* Al3Sc(111) on top of CdF2(111): ML-r2SCAN+rVV10 with HSE06 band edges n-type Schottky barrier 0.08 eV
* CuAu(101) on top of Ca-terminated CaTiO3(010): ML-r2SCAN+rVV10 with HSE06 band edges n-type Schottky barrier 1.47 eV
* Au(001) on top of CaTiO3(100): ML-r2SCAN+rVV10 with HSE06 band edges n-type Schottky barrier 0.62 eV
* Pt(001) on top of ThO2(110): ML-r2SCAN+rVV10 with HSE06 band edges n-type Schottky barrier 3.63 eV
* Ga(010) on HfO2(110) (polar orthorhombic hafnia structure): ML-r2SCAN+rVV10 with HSE06 band edges n-type Schottky barrier 2.34 eV
* Zn(0001) on top of Al2SiO5(001): ML-r2SCAN+rVV10 with HSE06 band edges n-type Schottky barrier 3.22 eV
* TiAl(101) on top of KBr(110): ML-r2SCAN+rVV10 with HSE06 band edges n-type Schottky barrier 1.38 eV
* Ce(111) on top of LiCl(001): ML-r2SCAN+rVV10 with HSE06 band edges n-type Schottky barrier 2.48 eV